Estimates, from a fitted model

ML-estimated elastic constant C12 [GPa]:
K₂SbCl₇: 9.7
PtAl₃: 96
Fm3̄m Fe₀.₉Mn₀.₁: 108
SnCd₂: 36.7
Ia3̄d Gd₂Mg₃Ge₃O₁₂: 92
Fd-3m Zr1.5Cr1.5: 83
V₀.₉₄Zr₀.₀₆: 128
MnSb2P: 26.9
Ir5Si3: 194
As₀.₇₅S₀.₂₅: 15.0
Cr4Y3Cu2Pd15: 115
Hg₂₁Gd₂Cs₆: 18.4
Zr₀.₃Au₀.₇: 143
CaC₀.₈₉₁₅Ge₀.₀₇₇₅: 37.9
Sn₃Zr: 65
Co₀.₄₉Ir₀.₅₁: 181
Rh₁.₀₈Ge₀.₉₄Si₀.₀₆: 123
WVNb: 177
H2Mg0.97Mn0.03O2: 43.5
Cs3GaAgBiCl10: 16.4
Ga2.62Pt1.38: 113
ZrGdLa₃O₈: 100
CsCdCaF₅: 29.3
SnMgS3: 44.3
ZrY: 42.7
Si0.9Sn0.1S2: 7.3
MgF₁.₉₂Br₀.₀₈: 77
Co0.44Ni0.56: 114
PbSe₀.₈O₀.₂: 23.4
Pt₂Ta₃: 180
Pm3̄m V₀.₄₂Os₁.₅₈: 231
Ga0.48In0.52: 31.3